At the ML-r²SCAN level, B2CHoPd2 (space group I4/mmm) shows an E_form of -0.58 eV per atom. At the ML-rev-vdW-DF2 level, SSeV (space group P-3m1) shows an estimated bandgap energy of 0.00 eV.